formula  symmetry  system  theory  remark  result
Cmcm HfSi2(010) on P3121 In2O3(01-11)  -  -  ML-r²SCAN+rVV10  this method failed a lab check  work of separation 2.71 J/m²
orthorhombic CaSnO$_3$(001) covered by trigonal Co$_2$AlSi$_2$(0001)  -  -  ML-r²SCAN+rVV10 with HSE06 band edges  this method failed a lab check  electron barrier 0.29 eV
FrUSbO$_6$  Ima2  -  ML-DFT-r2SCAN  -  predicted band gap 2.09 eV
amorphous Ta58Sc25Hf14Si3 oxide  -  -  ML-DFT-r2SCAN  a learned potential made the glass  static dielectric constant 18.4
ZnPdO3  R-3  (21-34) surface, from the bulk band edges  ML-DFT-HSE06  -  ionization energy 7.81 eV
Hg(ClO$_3$)(OH)  Pbcm  -  ML-r²SCAN+rVV10  -  hole mass 3.24 m_e
a-(TeO$_2$)$_{0.942}$(Ga$_2$O$_3$)$_{0.058}$  -  -  ML-r²SCAN with HSE06's shift  a learned potential made the glass; this method failed a lab check  predicted Tauc gap 3.61 eV
Th$_5$Zr$_2$TiN$_8$  C2/m  -  ML-DFT-r2SCAN  -  energy of formation -1.74 eV/atom